1. fcc Cs, Fe as a dilute alloying solute: ML-r²SCAN heat of solution with respect to the pure elemental solute 1.8 eV
2. P [R-3m], dilute Y solute: ML-r2SCAN+rVV10 heat of solution with respect to the pure elemental solute -1.1 eV
3. face-centered cubic Al, Cu as a dilute alloying solute: ML-r²SCAN heat of solution with respect to the pure elemental solute -0.1 eV
4. Ru [P6$_3$/mmc], Au as a dilute alloying solute: ML-r²SCAN heat of solution with respect to the pure elemental solute 1.5 eV
5. α-Cr, Ga as a dilute alloying solute: ML-r²SCAN heat of solution with respect to the pure elemental solute -0.2 eV
6. body-centered tetragonal In, P as a dilute alloying solute: ML-r²SCAN heat of solution with respect to the pure elemental solute 0.9 eV
7. Ag [Fm-3m], Nb as a dilute alloying solute: ML-r²SCAN heat of solution with respect to the pure elemental solute 1.8 eV
8. Pt [P6$_3$/mmc], Ir as a dilute alloying solute: ML-r²SCAN heat of solution with respect to the pure elemental solute 0.1 eV
9. Mn [P4$_1$32], Ru as a dilute alloying solute: ML-r²SCAN heat of solution with respect to the pure elemental solute -0.6 eV
10. Ti [P63/mmc], dilute Zr solute: ML-r²SCAN heat of solution with respect to the pure elemental solute 0.3 eV
11. body-centered cubic Nb, Sn as a dilute alloying solute: ML-r²SCAN heat of solution with respect to the pure elemental solute -0.8 eV